| formula | symmetry | method | linear spin-splitting coefficient of the conduction band [eV Å] |
|---|---|---|---|
| strontium rhenium oxide SrReO3 | #12 | ML-r²SCAN+SOC | 0.0000 |
| C6H4ClNO | #14 | ML-r²SCAN+SOC | 0.0000 |
| barium tungsten oxide Ba11W4O23 | #1 | ML-r²SCAN+SOC | 0.0905 |
| CaNaBaCsN18 | #23 | ML-r²SCAN+SOC | 0.0610 |
| BaGaInS4 | P4/nbm | ML-r²SCAN+SOC | 0.0000 |
| cesium potassium iodide Cs2K3I5 | #65 | ML-r²SCAN+SOC | 0.0000 |
| rubidium potassium indium fluoride Rb2KInF6 | #225 | ML-r²SCAN+SOC | 0.0000 |
| YAgSnSeS2 | Cmcm | ML-r²SCAN+SOC | 0.0000 |